Rough figures, taken from calculations and perturbed at random

Crystal  Space group  Case  Functional  Remark  Result
α-Al₂O₃  -  Y-Y pair (YAl–YAl)  approximate HSE06  -  binding energy (Y_Al (q = +1) + Y_Al (q = +1) -> (Y_Al–Y_Al) (q = +2), positive means attraction) 0.13 eV
wurtzite GaN  P63mc  Ca on Ga's site next to Si on Ga's site  approximate HSE06  -  binding energy (neutral pair from neutral constituents, positive means attraction) 3.02 eV
ZrHfO₄  Pc  Ti-La pair (TiHf–LaZr), ordered alloy  approximate HSE06  -  binding energy (neutral pair from neutral constituents, positive means attraction) -0.05 eV
rhombohedral AlLaO₃  -  Hf-F pair (HfAl–FO)  approximate HSE06  -  binding energy (EF at the CBM, positive means attraction) -0.76 eV
periclase (MgO)  -  H-vacancy pair (Hᵢ–V_Mg)  approximate HSE06  -  binding energy (V_Mg (q = -2) + Hᵢ (q = +1) -> (V_Mg–Hᵢ) (q = -1), positive means attraction) 2.69 eV
anatase TiO2  I41/amd  Al on Ti's site next to Nb on Ti's site  approximate HSE06  -  binding energy (EF at midgap, positive means attraction) 0.08 eV
wurtzite AlN  -  N-Si pair (Nᵢ–Si_Al)  approximate HSE06  the host may rearrange around Si_Al–N_i(-2)  binding energy (EF at the CBM, positive means attraction) 1.95 eV
m-HfO₂  -  Cu-Sc pair (Cuᵢ–Sc_Hf)  approximate HSE06  -  binding energy (Sc_Hf (q = -1) + Cuᵢ (q = +1) -> (Sc_Hf–Cuᵢ) (q = 0), positive means attraction) 0.17 eV
CaF₂  Fm-3m  H-Na pair (Hᵢ–Na_Ca)  approximate HSE06  -  binding energy (Na_Ca (q = -1) + Hᵢ (q = +1) -> (Na_Ca–Hᵢ) (q = 0), positive means attraction) 1.16 eV
zinc-blende GaP  F-43m  H-vacancy pair (Hᵢ–V_Ga)  approximate HSE06  v_Ga can rearrange into a lower defect  binding energy (V_Ga (q = -3) + Hᵢ (q = +1) -> (V_Ga–Hᵢ) (q = -2), positive means attraction) 2.88 eV
cubic Y₂O₃  -  vacancy-Si pair (VY–SiY)  approximate HSE06  the host may rearrange around Si_Y–v_Y(+1)  binding energy (Si_Y (q = +1) + V_Y (q = 0) -> (Si_Y–V_Y) (q = +1), positive means attraction) 1.46 eV
beta-Ga₂O₃  -  H-Ca pair (Hᵢ–Ca_Ga)  approximate HSE06  -  binding energy (neutral pair from neutral constituents, positive means attraction) 4.12 eV